About these data: all values are estimated by a machine-learned model of the named method and are neither calculated nor measured. Some random noise has been added.

For interstitial S attached to a vacancy decorated with one Zn on adjacent substitutional sites in diamond-cubic Ge (Fd-3m), we find the surrogate HSE06 neutral-interstitial binding energy to be 4.0 eV.
The surrogate HSE06 value of the binding energy (positive if they attract) (between neutral defects) for a Fe–Si defect pair (FeGe–SiO) in tetragonal GeO2 is 0.97 eV.
According to surrogate HSE06, the overall cluster binding energy (all species neutral, positive when more stable than the fully separated parts) for a complex of one vacancy and three N and one P on adjoining lattice sites in diamond-cubic Ge (Fd-3m) equals 7.1 eV.
Our surrogate HSE06 estimate of the complex binding energy for neutral pair from neutral constituents (energy cost of separating the pair) for the titanium-vacancy pair (Ti_In–Va_In) in CuAu-type In0.5Ga0.5As (an ordered alloy) is 0.8 eV.
With the surrogate r2SCAN+rVV10 functional, the relaxed work of separation for CuZn(110) in contact with TaN(001) (rock salt structure) across an interface containing S at 0.70 monolayer coverage (remark: this method has passed no lab check, and failed one on pairs that react) works out to 1.13 J m-2.
This section concerns Si on the W sublattice immediately neighbouring As occupying one S site in 1L-WS₂ (remark: all defects neutral), whose pair binding energy in surrogate HSE06 is 0.80 eV.
Our surrogate HSE06 estimate of the association energy for neutral defects (> 0 is attractive) for the C–Al complex (C_Si–Al_i) in hafnon (hafnium silicate) is 2.70 eV.
